A machine-learned model estimated all of the following values to approximate the stated functional; they are not calculations or measurements. Some random noise has been added.

The surrogate DFT-r2SCAN number for the interfacial dopant segregation energy of the Bi_Ge substitutional defect at an interface site in the Pt2Ge/Ge(111) stack (remark: an idealized interface) is -1.4 eV.
The predicted segregation energy (negative when the best interface site is more stable than a site inside the semiconductor) for Li at an interstitial site sitting between the Zr2Cu (relaxed from COD 1524981) film and the Si(100) surface (remark: an idealized interface), using surrogate DFT-r2SCAN, is -0.55 eV.
With the surrogate DFT-r2SCAN functional, the segregation energy (negative when the best interface site is more stable than a site inside the semiconductor) for B0.9Hf0.1O1.55 on Si(100) with one As atom in place of a host Si atom at the interface (remark: an idealized interface; a learned potential made the glass) works out to about -0.6 eV.
If surrogate DFT-r2SCAN is used for interstitial Co at an interface site in the Cr (bcc)/Si(100) stack (remark: an idealized interface), the resulting solute segregation energy (energy with the dopant at its preferred interface site less that with it in the semiconductor) is -2.9 eV.
The surrogate DFT-r2SCAN prediction for the segregation energy (energy change on moving the dopant from inside the semiconductor to its most stable interface site) of an extra Zn atom between lattice sites at the interface that Ge(100) forms with ZrSi (remark: an idealized interface) is -2.5 eV.
In the case of the Te_Si substitutional defect at the buried interface of VN-covered Si(100) (remark: an idealized interface), the best-site segregation energy from surrogate DFT-r2SCAN is about -3.21 eV.
Checked the surrogate DFT-r2SCAN solute segregation energy (energy with the dopant at its preferred interface site less that with it in the semiconductor) for the NbPtSi/Ge(100) heterointerface hosting the Fe interstitial (remark: an idealized interface) and got -2.6 eV.
In this work, the best-site segregation energy for EuSi2 on Si(100) with Mg on a host lattice site at the interface (remark: an idealized interface) at the surrogate DFT-r2SCAN level is about -3.13 eV.
Turning to an interstitial Cr atom at the interface between Zr0.8Sc0.2O1.9 and Ge(100) (remark: an idealized interface; a learned potential made the glass), the surrogate DFT-r2SCAN interface segregation energy (lowest-energy interface site minus semiconductor bulk site) amounts to -1.74 eV.
The surrogate DFT-r2SCAN functional places the segregation energy (final minus initial energy as the dopant leaves the semiconductor interior for the best interface site) for an extra Nb atom between lattice sites at the interface that Ge(100) forms with TaMoN (remark: an idealized interface) at -3.6 eV.
Result for one F atom in an interstitial position located at the SiGe(110)/SrSi boundary (remark: an idealized interface), surrogate DFT-r2SCAN level, dopant segregation energy: about -1.6 eV.
For a system consisting of interstitial Ta at the interface of SiGe(100) with an overlayer of V3Ge (relaxed from COD 1538974) (remark: an idealized interface), the surrogate DFT-r2SCAN dopant segregation energy is -2.9 eV.
According to surrogate DFT-r2SCAN, the dopant segregation energy (positive if the dopant prefers the semiconductor interior to every interface site) for Be occupying one Si site in the interfacial region of ZrC/Si(110) (remark: an idealized interface) equals -2.4 eV.
The predicted segregation energy (negative when the best interface site is more stable than a site inside the semiconductor) for interstitial Pt at an interface site in the TiSi2/Ge(100) stack (remark: an idealized interface), using surrogate DFT-r2SCAN, is -3.1 eV.
For one Ti atom in an interstitial position at the Si(111) face beneath a layer of Gd5Si3 (relaxed from COD 1533596) (remark: an idealized interface), the surrogate DFT-r2SCAN energy of segregation (dopant at the optimal interface site minus dopant in the semiconductor) is -2.2 eV.
Surrogate DFT-r2SCAN puts the bulk-to-interface transfer energy (dopant energy at the best interface site minus that in the semiconductor) for an extra Pt atom between lattice sites at the Si(110) face beneath a layer of CoSi (remark: an idealized interface) at -2.52 eV.
Next is the Au/Ge(111) heterointerface hosting substitutional C (remark: an idealized interface), where surrogate DFT-r2SCAN puts the interfacial dopant segregation energy at 0.3 eV.
